These calculated values have been blurred a little, so none is exact

wurtzite GaN, Be_Ga-V_Ga complex | approximate HSE06 (remark: Be_Ga–v_Ga(0) can rearrange into a lower defect; Be_Ga–v_Ga can rearrange into a lower defect) | binding energy for all-neutral constituents: 0.76 eV
polar orthorhombic HfO2 (space group Pca21), F substituting for O paired with an O vacancy | approximate HSE06 | pair binding energy (F_O(+1) + v_O(-1) → F_O–v_O(0)): 0.52 eV
zinc-blende InP (space group F-43m), first-neighbour pair formed by substitutional Be on the In site and Zn occupying one In site | approximate HSE06 (remark: the host may rearrange around Be_In–Zn_In(0)) | binding energy, neutral complex from neutral partners: 0.69 eV
beta-Ga2O3 (space group C2/m), nearest-neighbour pair of Be occupying one Ga site and substitutional Li on the Ga site | approximate HSE06 (remark: the host may rearrange around Be_Ga–Li_Ga(+2)) | energy released by the reaction Be_Ga(+1) + Li_Ga(+1) → Be_Ga–Li_Ga(+2): 0.5 eV
silicon, As at a Si site next to substitutional N on the Si sublattice | approximate HSE06 | binding energy (positive if they attract) (As_Si(+1) + N_Si(-1) → As_Si–N_Si(0)): 1.38 eV
tetragonal SrTiO3 (space group I4/mcm), complex of La on the Sr site and a H_i interstitial | approximate HSE06 (remark: sensitive to the host's soft mode; the perfect host can distort, which the reference lacks) | binding energy of the +2 complex: -0.55 eV
crystalline InGaZnO4, with Ga and Zn ordered in rows, Mg_Zn-O_i complex | approximate HSE06 | binding energy of the +2 complex: 0.34 eV
A-type La2O3, single La vacancy directly beside the H interstitial | approximate HSE06 | binding energy for v_La(-3) + H_i(+1) → v_La–H_i(-2): 1.24 eV
bixbyite Y2O3, complex of Ca in place of one Y atom and Hf replacing an Y atom | approximate HSE06 | E_B (neutral): 5.38 eV
zircon, ZrSiO4, empty Si lattice site with P on the Si sublattice as its nearest neighbour | approximate HSE06 (remark: P_Si–v_Si(+1) can rearrange into a lower defect; the host may rearrange around P_Si–v_Si(+1); P_Si–v_Si can rearrange into a lower defect; v_Si(0) can rearrange into a lower defect; the host may rearrange around v_Si(0); v_Si can rearrange into a lower defect) | binding energy (attraction positive) for P_Si(+1) + v_Si(0) → P_Si–v_Si(+1): -0.45 eV
zinc-blende SiGe (space group F-43m), complex of C on the Si site and a Sn_Ge substitution, an ordered alloy | approximate HSE06 (remark: C_Si–Sn_Ge(0) can rearrange into a lower defect; C_Si(0) can rearrange into a lower defect; Sn_Ge(0) can rearrange into a lower defect) | Fermi-level-dependent binding energy at the valence band's top: 0.47 eV
C (space group Fd-3m), Sn on C's site next to a vacancy of C | approximate HSE06 | binding energy for Sn_C(0) + v_C(-2) → Sn_C–v_C(-2): 11.4 eV
MgO (space group Fm-3m), Al on the Mg site next to a B atom occupying a Mg site | approximate HSE06 (remark: Al_Mg–B_Mg can rearrange into a lower defect) | neutral complex dissociation energy: 0.7 eV
HfZrO4 (space group Pc), Sr on the Hf site beside La in place of one Zr atom, an ordered alloy | approximate HSE06 | binding energy (positive if they attract) (between neutral defects): 0.01 eV
zinc-blende AlAs (space group F-43m), complex of substitutional O on the As site and the Al vacancy at nearest-neighbour separation | approximate HSE06 (remark: v_Al can rearrange into a lower defect) | binding energy, neutral complex from neutral partners: 2.57 eV
3C-SiC, O on the C site beside B in place of one C atom | approximate HSE06 | E_B (neutral): 2.5 eV
θ-Al2O3 (space group C2/m), Ga_Al-N_O pair | approximate HSE06 | complex binding energy with E_F at the valence band's top: -0.58 eV
zincite (ZnO), Si substituting for Zn and the Na_Zn substitutional defect on neighbouring sites | approximate HSE06 (remark: a level of Na_Zn may be missing) | binding energy associated with Na_Zn(-1) + Si_Zn(+2) → Na_Zn–Si_Zn(+1): 1.16 eV
CaF2 (space group Fm-3m), Na_Ca-O_F pair | approximate HSE06 | binding energy (attraction positive) for Na_Ca(-1) + O_F(0) → Na_Ca–O_F(-1): -0.04 eV
beta-Si3N4 (space group P63/m), Mg on Si's site next to P on Si's site | approximate HSE06 | fixed-charge binding energy for Mg_Si(-1) + P_Si(+1) → Mg_Si–P_Si(0): 1.05 eV
Si2N2O (space group Cmc21), vacant oxygen site beside an oxygen vacancy | approximate HSE06 | binding energy (positive if they attract) (v_O(-1) + v_O(-1) → v_O–v_O(-2)): 0.69 eV
zinc-blende GaP (space group F-43m), Si occupying one Ga site with Si substituting for Ga as its nearest neighbour | approximate HSE06 | binding energy (positive if they attract) (Fermi level at the valence band's top): 0.1 eV
quartz (SiO2) (space group P3221), nearest-neighbor pair of N on the O site and a C_Si substitution | approximate HSE06 (remark: C_Si–N_O(+2) has rearranged away from the named sites) | binding energy (positive if they attract) (C_Si(+1) + N_O(+1) → C_Si–N_O(+2)): 1.67 eV